formula & space group & theory & result \\
\hline
LiNaNb$_{6}$O$_{16}$ & Pc & ML-r2SCAN, quasi-harmonic to first order & average linear CTE at 300 K (r2SCAN) 8.4 ppm/°C \\
C$_{2}$SeSnZr$_{4}$ & P$\bar{6}$m2 & ML-r2SCAN meta-GGA & average linear thermal expansion coefficient at 300 K 7.7 ppm/°C \\
Ge$_{3}$Mg$_{2}$Pa & Cmcm & ML-r2SCAN meta-GGA & average linear thermal expansion coefficient at 300 K 14.4 ppm/°C \\
ScNbC2 & C2/c & ML-r2SCAN, quasi-harmonic to first order & average linear CTE at 300 K (r2SCAN) 6.5 ppm/°C \\